Machine-learning estimates, not calculations

1. polar orthorhombic HfO2, F atom at an interstitial site beside Ca at a Hf site: surrogate HSE06 binding energy (positive if they attract) (Ca_Hf(0) + F_i(-1) → Ca_Hf–F_i(-1)) 1.68 eV
2. 4H-SiC, interstitial O atom paired with Au at a site normally held by Si at nearest-neighbour distance: ML-predicted HSE06 binding energy of the complex formed via Au_Si(-1) + O_i(0) → Au_Si–O_i(-1) 1 eV
3. tetragonal GeO2, Cd_Ge-H_i complex: ML-estimated HSE06 binding energy (positive if they attract) (Cd_Ge(-1) + H_i(+1) → Cd_Ge–H_i(0)) 0.95 eV
4. cubic Y2O3 (Ia-3), Ge on Y's site next to Zn on Y's site: surrogate HSE06 fixed-charge binding energy (q = -3) -0.02 eV